CaHo2RhO6 in P21/c by ML-PBEsol+U => electronic permittivity 6.68
Sr₂SbInS₅ in Pmmn by ML-DFT-r2SCAN => electronic permittivity 6.56
K₂In₂RuO₆ in C2/m by ML-HSEsol => electronic permittivity 3.92
Tl₂PdF₅ in P4₂/m by ML-DFT-r2SCAN => electronic permittivity 4.07
HgTm₂O₄ in Pnma by ML-DFT-r2SCAN => electronic permittivity 4.42
Fr2Hf(BO3)2 in R-3m by ML-DFT-r2SCAN => electronic permittivity by r2SCAN 3.22
GdAlTeO6 in P321 by ML-DFT-r2SCAN => electronic permittivity 3.60
RaCa₃Ti₄O₁₂ in Pm by ML-DFT-r2SCAN => electronic permittivity 5.44
BeGa₂Te₃S in P1 by ML-DFT-HSE06 => electronic permittivity 7.75
Sr₃Zr₂O₇ in Fmm2 by ML-DFT-r2SCAN => electronic permittivity by r2SCAN 3.95
Zn6CdTe4S3 in P21 by ML-r2SCAN and r2SCAN+rVV10 => electronic permittivity 6.85
Sn₃VO₅ in P4mm by ML-DFT-HSE06 => electronic permittivity 5.88
Ra2MgWO6 in P-1 by ML-DFT-r2SCAN => electronic permittivity by r2SCAN 4.28
DyNbO₄ in I4₁/amd by ML-HSE06, on the structure from r2SCAN => electronic permittivity in HSE06 3.63
KNH₂ in Fddd by ML-DFT-HSE06 => electronic permittivity 2.39
TlTeI3 in P1 by ML-DFT-HSE06 => electronic permittivity 6.86
Bi₇ScGe₈Te₂₀ in Pnn2 by ML-DFT-r2SCAN => electronic permittivity by r2SCAN 24.9
RaLa₂CoS₅ in I4/mcm by ML-HSE06, on the structure from r2SCANh => electronic permittivity in HSE06 6.21
Np2Bi2SeO11 in Cmce by ML-DFT-HSE06 => electronic permittivity 5.22
Na₃TaS₄ in P2/c by ML-r2SCANh => electronic permittivity 4.82
La₂Sc₂Rh₂WO₁₃ in R3c by ML-DFT-r2SCAN => electronic permittivity by r2SCAN 8.2
LiDyS₂ in R-3m by ML-DFT-r2SCAN => electronic permittivity by r2SCAN 5.36
MgIn₂SiO₆ in R-3 by ML-DFT-r2SCAN => electronic permittivity by r2SCAN 3.78
Sr₃CuPb₄F₂₄ in P2/m by ML-r2SCAN and HSE06 => electronic permittivity 2.39
Mg₄Ge₄Sb₆Te₃As₄ in P-1 by ML-DFT-r2SCAN => electronic permittivity 13.0
TiSnWO7 in P-1 by ML-DFT-r2SCAN => electronic permittivity 5.14
SrF₂ in Fm-3m by ML-DFT-HSE06 => electronic permittivity 2.11
GdPaZr₆O₁₆ in I-4m2 by ML-DFT-r2SCAN => electronic permittivity 5.05
Sr3TePdIBr7 in P-1 by ML-DFT-r2SCAN => electronic permittivity by r2SCAN 5.22
Sc₃Re₅O₂₂ in R-3 by ML-r2SCAN0 => electronic permittivity 2.70
SrGeS₂ in Pmc2₁ by ML-DFT-HSE06 => electronic permittivity 7.62
Ca₇SiC₁₅ in P-1 by ML-DFT-r2SCAN => electronic permittivity by r2SCAN 6.73